Formula  Space group  Method  Remark  Result
monoclinic Y2SiO5 (11-1) contacted by δ-Ni2Si (100)  -  ML-r2SCAN+rVV10 with HSE06 band edges  this method failed a lab check  barrier height Φ_Bp 4.09 eV
C12H10Zn2O11S2  C2/c  ML-r2SCAN+rVV10 shifted to the HSE06 gap  -  refractive index n (λ = 589 nm) 1.82